# Approximate values from a learned model

[ML-r2SCAN meta-GGA] Hf₃Zn₂Ga₄ intermetallic [C2/m]: maximum plasma frequency = 4.24 eV
[ML-r2SCAN+rVV10] Zr3Te4S2 [P3m1]: maximum plasma frequency = 1.56 eV